Machine-learning estimates, not calculations

Task: estimate the ML-estimated r2SCAN+rVV10 result for Y₅Si₃ (101̄0)/SrZn₂As₂ (101̄1) (remark: this method failed a lab check: work of separation).
Answer: work of separation 1.72 J/m2

Task: estimate the ML-estimated r2SCAN+rVV10 result for MoN (101̄0)/ScAl₃ (100).
Answer: work of separation 3.37 J/m2